Crystal	Symmetry	Functional	Remark	Estimated band gap [eV]
KMgAsO4	R-3	ML-HSEsol	-	5.80
In2Se4Te	No. 2	ML-HSE06+D3	-	1.50
O6Pt2Sn	No. 147	ML-HSE06 hybrid DFT	-	3.01
F2H2K2Mn	No. 139	ML-HSE06 hybrid DFT	-	4.52
Al5Se12Y3	No. 161	ML-G0W0 with spin-orbit coupling	-	3.20
Tm4MgTe3Se16	P-1	ML-HSE06 hybrid DFT	4f levels left out	1.04
Br12Cs3PuReSc	No. 5	ML-HSE06 hybrid DFT	-	2.23
LaPb4Se6Tl	No. 141	ML-HSE06 hybrid DFT	-	0.92